Estimates, from a fitted model

# ML-estimated lattice contribution to the thermal conductivity [W/(m K)]; ML-estimated energy of formation [eV per atom]
NaAlS2: 2.7, -1.47
In0.34Ga0.66P: 34, -0.47
AlAs0.1Sb0.9: 23, -0.29
OsAs2O: 8, -0.58
EuSc2Bi2: 3.0, -0.85
MgTi(NiBi)2: 2.9, -0.37